Formula, Space group, Theory, Remark, Result
"film of Sb2Se3(101) on Bi2O2Se(101), lattice match 2", -, ML-r2SCAN+rVV10, -, interface dipole (ID) 0.5 eV
Sm2GeO4(CO3), P-1, ML-r2SCAN + spin-orbit coupling, -, conduction-band spin splitting 0 meV
Pb12Ti11TcO35Cl, "P4mm, no. 99", ML-r2SCAN shifted to the HSE06 gap, -, RI at 589 nm 2.4
CdGa2TeSe3, "P1, no. 1", ML-r2SCAN and HSE06, -, maximum d_33 over all directions 3 pC/N
double perovskite Ca2GaNbO6, -, ML-DD-r2SCANH with spin-orbit coupling, -, DD-r2SCANH minimum direct gap minus fundamental gap 0.06 eV
Ag4ZnTe5, "I4, no. 79", ML-r2SCAN+rVV10, -, percentage of solar radiation absorbed by an opaque slab 38 %
BaZr(PO4)2, "P-3, no. 147", ML-r2SCAN shifted to the HSE06 gap, -, direct-transition absorption onset at α = 10 × 10⁴ cm⁻¹ 6.6 eV
Ba2(HF2)(PF6)F2, "P-1, no. 2", ML-r2SCAN + spin-orbit coupling, -, spin-splitting coefficient α for conduction electrons 0.000 eV Å
Ba6Ga3Sn2Ge, "Immm, no. 71", ML-DFT (r2SCAN), -, σ_abs/V for a small spherical nanoparticle in water at λ = 400–700 nm 16 μm²/μm³
Sr2CaY3Lu3PbS13, P-1, ML-r2SCAN+rVV10, -, volume per atom 24 Å3/atom
K2CdSnO4, "C2, no. 5", ML-DFT (r2SCAN), -, average acoustic velocity 2.2 km/s
non-crystalline Mg46C19Co20O15 (mass density 2.513 g cm⁻³), -, ML-r2SCAN with HSE06's shift, a learned potential made the glass; this method failed a lab check, refractive index at a wavelength of 633 nm 2.57